Approximate values from a learned model for possibly hypothetical materials (not simulated directly):

Si23.8Al5.9Zn4Mg2.9O63.4 glass; ML-DFT-r2SCAN (remark: a learned potential made the glass); low-frequency dielectric constant 5.45
Br3 Nb1 S1 in No. 15; ML-DFT-HSE06; ion-clamped dielectric constant 4.68